Machine-learning estimates, not calculations

formula	symmetry	system	method	result
monoclinic HfO2	-	Re replacing a Hf atom next to Si replacing an O atom	ML-HSE06	binding energy (positive if they attract) (Fermi level at mid-gap) 1.7 eV
α-Al2O3	R-3c	substitutional magnesium on the aluminum sublattice next to magnesium in place of one aluminum atom	ML-predicted HSE06	binding energy (positive if they attract) (between neutral defects) 0.46 eV